A fitted model's guesses for real and hypothetical materials (not calculations).

Within ML-r2SCAN+rVV10, Mn1 O10 S1 Y2 (Pccn, orthorhombic) is found to have an average volume per atom of 13 Å³/atom.
C22 Hf1 In15 Ti36 (P4/mmm, tetragonal) was studied in ML-r2SCAN meta-GGA, where its energy of the lowest plasmon mode equals 15 eV.
Ni2 Sc1 Sn8 V2 Y1 Zr2 (P1, triclinic) was studied in ML-r2SCAN meta-GGA, where its energy of the lowest plasmon mode equals 15 eV.
Nb1 Pd3 (Imm2, orthorhombic) was studied in ML-r2SCAN meta-GGA, where its lowest bare plasma energy over all polarisations equals 3.4 eV.
Fm-3m Al(110) on I4/m Hf5Te4(110) was studied in ML-r2SCAN+rVV10, where its contact potential difference (CPD) equals 0.7 eV.
Within ML-r2SCAN meta-GGA, O7 Ta1 Y3 (C2221, orthorhombic) is found to have a refractive index anisotropy (Δn) of 0.05.
Within ML-r2SCAN meta-GGA, Ag1 Ba6 Ga1 Hf3 In7 (Amm2, orthorhombic) is found to have a density of states at the Fermi level of 0.54 per eV per atom.
Cu1 In4 S8 Y1 (R3m, rhombohedral) was studied in ML-r2SCAN meta-GGA, where its abs(dh) equals 0.8 pC/N.
Within ML-r2SCAN meta-GGA, Cd1 Ni3 O4 (Pm-3n, cubic) is found to have a density of states effective mass for electrons of 0.5 m_e.
Within ML-r2SCAN meta-GGA, Al3 Ir4 V1 (I4/mmm, tetragonal) is found to have a position of the reflectivity dip of 561 nm.
an InGaAs (In fraction 0.625)/GaAsP (P fraction 0.125) heterostructure, pseudomorphic on InP(001) was studied in ML-HSE06+SOC, where its predicted bandgap of In0.625Ga0.375As equals 0.53 eV.
Within ML-r2SCAN meta-GGA, Sn1 Ti2 Y1 (P4/mmm, tetragonal) is found to have a DOS at the Fermi level (SOC included) of 0.53 per eV per atom.
Fr1 Ni2 Te3 (P-3m1, trigonal) was studied in ML-r2SCAN+rVV10, where its cohesive energy per atom with spin-orbit coupling (SOC) equals 3.3 eV per atom.
Al1 B9 Hf1 Re1 Zr2 (Ibam, orthorhombic) was studied in ML-r2SCAN meta-GGA, where its average volume per atom equals 9.7 Å³/atom.
Cu1 Li2 O9 S2 (I4cm, tetragonal) was studied in ML-r2SCAN+U, where its C11 equals 70 GPa.
Within ML-r2SCAN meta-GGA, Nd5 Pt2 (C2/c, monoclinic) is found to have a characteristic Debye temperature Θ of 144 K.